Estimates for ideal, clean interfaces

compound & method & remark & result \\
\hline
Nb₃Se₄(10-10) (P6₃/m)/GeAsSe(001) (Pnna) & estimated r²SCAN+rVV10 & this method failed a lab check: work of separation & interface separation energy 0.81 J/m2 \\
As₂S₃(010) (P2₁/c)/RbI(110) (Fm-3m) & estimated r²SCAN+rVV10 & - & interface separation energy 0.23 J/m2 \\
Nb₃S₄(10-10) (P6₃/m)/InTe(100) (Fm-3m) & estimated r²SCAN+rVV10 & - & interface separation energy 1.28 J/m2 \\
Fd-3m LaRh2(100) on Pm-3m PaIr3(100) & estimated r²SCAN+rVV10 & - & interface separation energy 3.87 J/m2 \\
KI(100) (Fm-3m)/MnTe(0001) (P6₃/mmc) & estimated r²SCAN+rVV10 & - & interface separation energy 0.17 J/m2 \\
LiGa(110) (Fd-3m)/Mo(110) (Im-3m) & estimated r²SCAN+rVV10 & - & interface separation energy 3.42 J/m2 \\
TiSi(110) (Pnma)/HfO₂(110) (Fm-3m) & estimated r²SCAN+rVV10 & this method failed a lab check: work of separation & interface separation energy 1.5 J/m2 \\
In(001) (I4/mmm)/HfSi₂(010) (Cmcm) & estimated r²SCAN+rVV10 & - & interface separation energy 2.1 J/m2 \\
NbSb₂(10-1) (C2/m)/FeNi(100) (P4/mmm) & estimated r²SCAN+rVV10 & - & interface separation energy 2.39 J/m2 \\
TaN(100) (Fm-3m)/WB(001) (I4₁/amd) & estimated r²SCAN+rVV10 & - & interface separation energy 4.49 J/m2 \\
CsPbBr₃(010) (Pnma)/InGaP₂(112) (P-4m2) [zincblende (110)] & estimated r²SCAN+rVV10 & - & interface separation energy 0.52 J/m2 \\
Ti₃InN(111) (Pm-3m)/Ta₂Si(211) (I4/mcm) & estimated r²SCAN+rVV10 & - & interface separation energy 4.06 J/m2 \\
TiB₂(10-11) (P6/mmm)/SiC(110) (F-43m) & estimated r²SCAN+rVV10 & this method failed a lab check: work of separation & interface separation energy 3.53 J/m2 \\
Im-3m Cs(110) on P-3m1 Ge2As2Te5(0001) & estimated r²SCAN+rVV10 & this method failed a lab check: work of separation & interface separation energy 0.84 J/m2 \\
PbTe(100) (Fm-3m)/BaSe₃(001) (P-42₁m) & estimated r²SCAN+rVV10 & - & interface separation energy 0.34 J/m2 \\
ThO₂(111) (Fm-3m)/AgBr(100) (Fm-3m) & estimated r²SCAN+rVV10 & - & interface separation energy 0.54 J/m2 \\
SrTl(100) (Pm-3m)/Mn₂Au(001) (I4/mmm) & estimated r²SCAN+rVV10 & - & interface separation energy 2.12 J/m2 \\
YRh₂(100) (Fd-3m)/Ru(10-10) (P6₃/mmc) & estimated r²SCAN+rVV10 & - & interface separation energy 4 J/m2 \\
Co₂MnSi(211) (Fm-3m)/TiAl₃(001) (I4/mmm) & estimated r²SCAN+rVV10 & - & interface separation energy 4.04 J/m2 \\
Rh(100) (Fm-3m)/SrAg₅(0001) (P6/mmm) & estimated r²SCAN+rVV10 & - & interface separation energy 3.15 J/m2 \\
Bi₃Se₄(0001) (R-3m)/Ta(110) (Im-3m) & estimated r²SCAN+rVV10 & - & interface separation energy 3.35 J/m2 \\
PdGa(110) (P2₁3)/YMg(110) (Pm-3m) & estimated r²SCAN+rVV10 & - & interface separation energy 2.91 J/m2 \\
Ir(001) on top of Hf-terminated SrHfO₃(010) & estimated r²SCAN+rVV10 & this method failed a lab check: a work of adhesion's change between two substrates & work of interfacial separation per unit area 1.8 J/m2 \\
Ce(001) on top of B-terminated TaB₂(0001) & estimated r²SCAN+rVV10 & this method has passed no lab check, and failed one on pairs that react & work of interfacial separation per unit area 4.31 J/m2 \\